ML estimates for real and hypothetical materials (not first-principles results)

crystal, space group, theory, spin splitting of the valence band [meV]
Cs2TlSbCl6, Fm-3m, ML-r2SCAN + spin-orbit coupling, 0.00
Rb3HfZnAg6F15, P-1, ML-r2SCAN + spin-orbit coupling, 0.00
TlICl4, I4/mcm, ML-r2SCAN + spin-orbit coupling, 0.00
TlIF4, I4/mcm, ML-r2SCAN + spin-orbit coupling, 0.00